Estimated by a model fitted to DFT

crystal; functional; remark; separation work [J m⁻²]
Ibam V6Si5(110) on P-3m1 SrMg2Bi2(10-11); surrogate r2SCAN+rVV10; this method failed a lab check: work of separation; 1.46
cubic Yb(110) grown on trigonal Sm2O2Se(01-11); surrogate r2SCAN+rVV10; this method failed a lab check: work of separation; 1.56
Cmcm Nb2B3(010) on Fd-3m Si(110); surrogate r2SCAN+rVV10; this method failed a lab check: work of separation; 3.78
cubic RuS2(100) grown on tetragonal BaZrN2(001); surrogate r2SCAN+rVV10; -; 1
orthorhombic MgTe2O5(010) grown on rhombohedral RbErS2(0001); surrogate r2SCAN+rVV10; -; 0.37
P63/mmc Mo2GaC(10-12) on Fm-3m Ag(110); surrogate r2SCAN+rVV10; -; 2.16
tetragonal AgYTe2(001) grown on rock-salt NaI(100); surrogate r2SCAN+rVV10; -; 0.25
hexagonal LaGa2(10-12) grown on fcc Cu(110); surrogate r2SCAN+rVV10; -; 2.53
rock-salt TbTe(100) grown on fcc Ag(111); surrogate r2SCAN+rVV10; -; 1.19
cubic MgAu(110) grown on rhombohedral SrZrN2(10-14); surrogate r2SCAN+rVV10; this method failed a lab check: work of separation; 1.14
P63/mmc Pt2B(0001) on R-3c GaF3(10-14); surrogate r2SCAN+rVV10; this method failed a lab check: work of separation; 0.62
Fm-3m Rh(111) on P21 Te2O5(001); surrogate r2SCAN+rVV10; this method failed a lab check: work of separation; 1.38
hexagonal PdTe(0001) grown on orthorhombic GeSe(001); surrogate r2SCAN+rVV10; this method failed a lab check: work of separation; 0.93
cubic CoSi(111) grown on rhombohedral Ti5Al2C3(0001); surrogate r2SCAN+rVV10; -; 4.99
cubic Pd3Sn(110) grown on monoclinic XeF4(10-2); surrogate r2SCAN+rVV10; this method failed a lab check: work of separation; 3.68
hexagonal MoN(10-10) grown on tetragonal Sr2Nb5O9(001); surrogate r2SCAN+rVV10; -; 2.01
tetragonal PaAs2(001) grown on orthorhombic SnS(100); surrogate r2SCAN+rVV10; this method failed a lab check: work of separation; 0.47
cubic VN(100) grown on tetragonal TiAlN2(001) [rock salt (100)]; surrogate r2SCAN+rVV10; -; 3.84
Cmcm KCuO2(010) on P-3m1 Pr2O2S(0001); surrogate r2SCAN+rVV10; -; 0.6
P63/mmc Zn(10-10) on P-31m PbSb2O6(11-20); surrogate r2SCAN+rVV10; this method failed a lab check: work of separation; 1.42
fcc Pt(100) grown on tetragonal Mo5Ge3(110); surrogate r2SCAN+rVV10; -; 4.81
hexagonal WS2(0001) grown on rhombohedral RbHoS2(10-14); surrogate r2SCAN+rVV10; -; 0.29
cubic SiC2N4(110) grown on orthorhombic Ca3GeO(121); surrogate r2SCAN+rVV10; -; 1.31
MAX-phase Ti2GaN(0001) grown on B2 YAg(110); surrogate r2SCAN+rVV10; -; 3.03
trigonal SiTe2(0001) grown on rhombohedral NaNO3(0001); surrogate r2SCAN+rVV10; this method failed a lab check: work of separation; 0.14
WC-type ZrTe(11-20) grown on β′-TaRu(101); surrogate r2SCAN+rVV10; -; 2.41
Pnnm Pd2B(110) on P42/mnm MoO2(101); surrogate r2SCAN+rVV10; -; 1.8
orthorhombic FeAl3Si2(001) grown on cubic GaSb(100); surrogate r2SCAN+rVV10; this method failed a lab check: work of separation; 2.12
tetragonal BaTiO3(100) grown on tetragonal AgAlS2(101); surrogate r2SCAN+rVV10; -; 1.38
hexagonal Zr(10-10) grown on orthorhombic AlGaN2(010) [wurtzite (10-10)]; surrogate r2SCAN+rVV10; this method failed a lab check: work of separation; 3.88
tetragonal Ni2B(101) grown on cubic MgAu(100); surrogate r2SCAN+rVV10; -; 3.27
Fd-3m ScNi2(100) on P-3m1 CaZn2As2(0001); surrogate r2SCAN+rVV10; this method failed a lab check: work of separation; 2.4